The following values are all machine-learning estimates of the named functional's results, rather than calculations or measurements. Some random noise has been added.

For the incremental interstitial binding energy for a monovacancy with two Si substituted in its first shell in diamond-cubic Ge (Fd-3m) with niobium at an interstitial site attached (remark: all defects neutral), the ML-estimated HSE06 value is 3.3 eV.
At the ML-estimated HSE06 level, the association energy (positive = bound) for neutral defects for the Ag(Si)–Cd(Si) pair in zinc-blende SiGe (long-range-ordered alloy) is 0.7 eV.
The ML-estimated HSE06 pairing energy (positive = bound) for neutral pair from neutral constituents for Ca_Si–La_Si in diamond cubic Si (Fd-3m, no. 227) is 2.70 eV.
What does ML-estimated HSE06 give for the binding energy Eb for neutral defects (isolated defects minus complex) of Mn on Si's site next to interstitial Fe in zinc-blende SiGe (F-43m, an ordered alloy)? about 2.1 eV.
The entry for a vacancy whose nearest neighbours include two Bi in diamond-cubic germanium after capturing the zirconium interstitial (remark: all defects neutral) records the ML-estimated HSE06 interstitial-to-cluster binding energy as about 2.2 eV.
In the ML-estimated HSE06 description of a substitutional Ag impurity next to a single vacancy (Ag_Si–v_Si) in diamond cubic silicon (Fd-3m), the binding energy of the complex (neutral pair from neutral constituents, isolated defects minus complex) is about 2.4 eV.
In the case of the complex formed when chlorine at an interstitial site joins a vacant site bordered by four Be in substitutional positions in silicon (remark: all defects neutral), the incremental interstitial binding energy from ML-estimated HSE06 is 5.7 eV.
The value we adopt for the ML-estimated HSE06 binding energy (positive if they attract) (between neutral defects) of a vacancy of Ge next to Cd on Si's site in zinc-blende SiGe (F-43m, an ordered alloy) is 1.83 eV.
In this work, the binding energy for neutral pair from neutral constituents (isolated defects minus complex) for B on Si's site next to Fe on Ge's site in zinc-blende SiGe (F-43m, an ordered alloy) at the ML-estimated HSE06 level is about 0.2 eV.
The predicted pair binding energy for neutral defects (energy released on pairing) for the complex formed by Re incorporated on the Si sublattice and a N interstitial defect in zinc-blende Si0.5Ge0.5 (an ordered alloy), using ML-estimated HSE06, is 1.86 eV.
Evaluating the total binding energy (energy released on assembling the neutral cluster from isolated neutral defects) for the SnBe3V cluster in Si (silicon) with ML-estimated HSE06 gives 5.5 eV.
Based on ML-estimated HSE06, the binding energy (positive if they attract) (between neutral defects) for interstitial Pd next to interstitial Co (Pd_i–Co_i) in zinc-blende SiGe (chemically ordered alloy) is estimated at about 0.8 eV.
In this work, the binding energy for neutral defects (energy cost of separating the pair) for the fluorine-silver pair (F$_{\mathrm{Ge}}$–Ag$_{\mathrm{i}}$) in α-Ge at the ML-estimated HSE06 level is 2.07 eV.
ML-estimated HSE06 | a complex of one vacancy and two Ga and two Te on adjoining lattice sites in diamond-cubic Ge (Fd-3m) (remark: all defects neutral) | total vacancy-dopant binding energy | 5.95 eV
System: an extra oxygen atom between lattice sites trapped by a vacancy with four Bi on neighbouring lattice sites in diamond cubic Si (Fd-3m); functional: ML-estimated HSE06; interstitial binding energy (relative to the existing neutral cluster and a distant neutral interstitial, positive if bound): about 0.6 eV.
